At the ML-r2SCAN level, the Ti3Nb/a-ZrO2 interface (remark: a learned potential made the glass; this method failed a lab check) shows an effective gate work function φ_m,eff of 3.78 eV.
At the ML-r2SCAN with HSE06 band edges level, an YRh/InP (001) Schottky contact (remark: this method failed a lab check) shows an n-SBH of 0.06 eV.
At the ML-r2SCAN+rVV10 level, monoclinic C3H15Cl3MnNO3V (space group P21, No. 4) shows a rigidity modulus of 8.7 GPa.
According to ML-r2SCAN, a CrB/AlGaSb2 (110) Schottky contact has a specific interface energy γ_i of 1.74 J m-2.
At the ML-r2SCAN level, triclinic Si2B11HN2O5 (010) (space group P-1, No. 2) shows an E_vac − E_VBM of 5.75 eV.
According to ML-r2SCAN, orthorhombic V-Rh-Pt compound V2Rh3Pt (space group Cmmm, No. 65) has a formation energy from the elements of -0.45 eV atom⁻¹.
According to an ML model of a dielectric-dependent hybrid with spin–orbit coupling, the junction between β-Al1.25Ga0.75O3 and β-Al1.5In0.25Ga0.25O3 (substrate: β-In0.25Ga1.75O3(010)) (remark: this method failed a lab check) has an E_v(β-Al1.25Ga0.75O3) - E_v(β-Al1.5In0.25Ga0.25O3) of 0.14 eV.
According to ML-r2SCAN, Mo and Zn on each other's sites in Zn3MoN4 (space group Pmn21) (charge: 0) has a site-exchange energy for two neighboring atoms of 4.28 eV.
At the ML-r2SCAN level, Cr in Ni at 900 K shows a Gibbs free energy of grain boundary segregation of -0.18 eV.
At the ML-r2SCAN+rVV10 level, amorphous Zr-La-Ti-O (cation ratio Zr:La:Ti = 60:22:18) (remark: a learned potential made the glass) shows a Young's modulus (Y) of 119 GPa.
At the ML model of the study of adsorption in HSE06+D4 (starting from r2SCAN+rVV10's structures) level, tetragonal Ti-Fe-Zn compound Ti5FeZn4 (210) (space group P4/mmm, No. 123) shows a CO adsorption energy (HSE06+D4) of -3.05 eV.
At the ML-r2SCAN+rVV10 level, amorphous La-Ga-Ge-Sc-O (cation ratio La:Ga:Ge:Sc = 72:15:7:6) (remark: a learned potential made the glass) shows a ΔE_f of -3.36 eV atom⁻¹.